The (310) surface of Fe1 Pd2 Si1 (#140) was studied in ML-r2SCAN, where its surface energy equals 1.59 J/m².

Within ML-HSE06 with spin–orbit coupling, In0.5Al0.5Sb0.8125P0.1875/In0.6875Ga0.3125As0.5Sb0.5 on AlAs0.5Sb0.5(001) (remark: this method failed a lab check) is found to have an electron barrier from the first layer into the second of -0.73 eV.

Within ML-r2SCAN, amorphous Hf89W11 oxide (remark: a learned potential made the glass) is found to have a static dielectric constant of 17.8.

amorphous As16Ga16Se68 was studied in ML-HSE06 (remark: a learned potential made the glass), where its predicted gap without tail states equals 1.97 eV.

F4Sc2Au5 (P2/m) was studied in ML-r2SCAN, where its plasma frequency equals 4.03 eV.

Within ML-r2SCAN+rVV10, B2O3-BaO glass (molar ratio 85.2:14.8) (remark: a learned potential made the glass) is found to have a Young's modulus of 38.2 GPa.

LaZn(111)/Cu3PSe4(010) was studied in ML-r2SCAN+rVV10 with HSE06 band edges (remark: this method failed a lab check), where its electron barrier equals 0.44 eV.

Within ML-HSE06 with spin-orbit coupling, As2 S2 Te1 (#166) is found to have a predicted band gap of 0.82 eV.

Within ML-HSEsol, Ba1 Ca1 Cu4 O4 (#119) is found to have a predicted band gap of 2.83 eV.

Ag2 Cd1 Si1 Te4 (#31) (for T = 300 K) was studied in ML-r2SCAN, where its isotopically pure lattice thermal conductivity equals 0.82 W/(m K).

The (210) surface of Ba3 Ir1 La1 Sr1 (#87) was studied in ML-r2SCAN, where its work function equals 2.39 eV.

A dilute Au impurity in A15 Mo was studied in ML-r2SCAN, where its heat of solution from its element equals 0.65 eV.

As4 Pd6 Y1 (#187) was studied in ML-r2SCAN, where its predicted band gap equals 0.00 eV.

The (100) surface of Cs5USe5 (C2/m) was studied in ML-r2SCAN, where its surface energy equals 0.17 J/m².

Within ML-HSE06, the (101) surface of Zn(OH)F (P212121) (from the bulk band edges) is found to have an ionization energy of 8.31 eV.

Within ML-r2SCAN and r2SCAN+rVV10, Fr2RbAgPbCl8 (Cm) is found to have an electronic permittivity of 4.12.